cubic VH$_2$(110)/rhombohedral RbLuS$_2$(10-14) contact / ML-r²SCAN+rVV10 with HSE06 band edges (remark: this method failed a lab check) / electron barrier: 0.93 eV
cubic V$_3$Sn(100)/zinc-blende ZnTe(110) contact / ML-r²SCAN+rVV10 with HSE06 band edges (remark: this method failed a lab check) / electron barrier: 0.93 eV